Surrogate-model predictions

Compound  Method  Remark  Result
Fm-3m GdSb(100) with a Fm-3m LaSb(100) overlayer  ML-r2SCAN+rVV10  -  work per unit area to separate the interface into two free surfaces 1.34 J m⁻²
Pbcn Mo2C(111) with a P4132 Mo3Al2C(100) overlayer  ML-r2SCAN+rVV10  -  work per unit area to separate the interface into two free surfaces 5.23 J m⁻²
Cmcm AgCuS(100) with a Pnma NiGe(101) overlayer  ML-r2SCAN+rVV10  this method failed a lab check: work of separation  work per unit area to separate the interface into two free surfaces 1.68 J m⁻²
P63mc AlN(11-20) with a Pna21 CdP2(010) overlayer  ML-r2SCAN+rVV10  -  work per unit area to separate the interface into two free surfaces 0.73 J m⁻²
Ibam SiSe2(110) on F-43m GaP(110)  ML-r2SCAN+rVV10  -  work per unit area to separate the interface into two free surfaces 0.27 J m⁻²
Fm-3m PbSe(110) with a Fm-3m NiSi2(110) overlayer  ML-r2SCAN+rVV10  this method failed a lab check: work of separation  work per unit area to separate the interface into two free surfaces 0.77 J m⁻²
Pa-3 PtAs2(100) with a Pm-3m BaNbO3(100) overlayer  ML-r2SCAN+rVV10  this method failed a lab check: work of separation  work per unit area to separate the interface into two free surfaces 1.83 J m⁻²
P21/c ZrO2(110) with an Im-3m W(110) overlayer  ML-r2SCAN+rVV10  this method failed a lab check: work of separation  work per unit area to separate the interface into two free surfaces 1.97 J m⁻²
Ru(0001)–Y-terminated YB2(11−21) interface  ML-r2SCAN+rVV10  this method has passed no lab check, and failed one on pairs that react  reversible work per unit area to separate the interface into two free surfaces 3.06 J m⁻²
AgMg(110)–LiF(110) interface  ML-r2SCAN+rVV10  this method failed a lab check: a work of adhesion's change between two substrates  reversible work per unit area to separate the interface into two free surfaces 0.68 J m⁻²
I4/mmm Sr2TiO4(001) with a Fm-3m Co2MnGe(110) overlayer  ML-r2SCAN+rVV10  this method failed a lab check: work of separation  work per unit area to separate the interface into two free surfaces 1.3 J m⁻²
I4/mmm XeF2(101) with a P4/mmm TiAlN2(110) [rock salt (100)] overlayer  ML-r2SCAN+rVV10  this method failed a lab check: work of separation  work per unit area to separate the interface into two free surfaces 3.87 J m⁻²
Fm-3m CsF(100) with a P-6m2 WN(10-12) overlayer  ML-r2SCAN+rVV10  this method failed a lab check: work of separation  work per unit area to separate the interface into two free surfaces 0.96 J m⁻²
P63/mmc V2AlC(0001) with a P6222 TaGe2(10-10) overlayer  ML-r2SCAN+rVV10  -  work per unit area to separate the interface into two free surfaces 4.06 J m⁻²
I-42d CuPN2(110) with a P-6m2 GaSe(0001) overlayer  ML-r2SCAN+rVV10  -  work per unit area to separate the interface into two free surfaces 0.36 J m⁻²
P63/mmc SrCuAs(11-20) with a F-43m InAs(111)A overlayer  ML-r2SCAN+rVV10  -  work per unit area to separate the interface into two free surfaces 1.02 J m⁻²